# Surrogate-model predictions for known or invented materials

| crystal | method | shortest nearest-neighbour distance across the interface [Å] |
|---|---|---|
| P4₂/mnm MgF₂(110) grown on Pnna BiTaO₄(100) | ML-r2SCAN+rVV10 | 2.02 |
| P4₂/nmc ZrO₂(001) grown on Cmc2₁ Sr₂Nb₂O₇(010) | ML-r2SCAN+rVV10 | 2.29 |
| Pnma SrTa₂O₆(100) grown on Fd3̄m MgAl₂O₄(100) | ML-r2SCAN+rVV10 | 1.84 |
| P3̄c1 Mg₄Nb₂O₉(0001) grown on Pnnm InS(101) | ML-r2SCAN+rVV10 | 2.30 |
| C2/m As₂Te₃(100) grown on F4̄3m GaAs(110) | ML-r2SCAN+rVV10 | 2.76 |
| Fm3̄m PtIn₂(111) grown on P4₂/mnm SnO₂(100) | ML-r2SCAN+rVV10 | 2.17 |
| P4₂/mnm IrO₂(101) grown on Fd3̄m Ge(110), coincidence cell 2 | ML-r2SCAN+rVV10 | 1.84 |
| P6₃/mmc MoSe₂(0001) grown on P3̄m1 Mg₃Sb₂(0001) | ML-r2SCAN+rVV10 | 2.81 |